Machine-learning estimates, not calculations

{"formula": "HfZrO4", "sg": "Pc", "case": "V_Hf vacancy beside oxygen replacing a zirconium atom, an ordered alloy", "xc": "ML-predicted HSE06", "binding energy at E_F = the host's own trapped hole's level [eV]": 0.33}
{"formula": "monoclinic HfO2", "case": "complex of a Fe_Hf substitution and a N interstitial", "xc": "ML-HSE06", "defect-pair binding energy for Fe_Hf(0) + N_i(+3) → Fe_Hf–N_i(+3) [eV]": 1.04}
{"formula": "2H-WSe2", "case": "nearest-neighbour pair of one Al atom in place of a host W atom and the Fe interstitial", "xc": "ML-HSE06", "fixed-charge binding energy for Al_W(-2) + Fe_i(+1) → Al_W–Fe_i(-1) [eV]": 2.01}
{"formula": "B4 ZnO", "case": "molybdenum replacing a zinc atom beside a Ga_Zn substitution", "xc": "surrogate HSE06", "binding energy (positive if they attract) (Ga_Zn(+1) + Mo_Zn(+3) → Ga_Zn–Mo_Zn(+4)) [eV]": -1.37}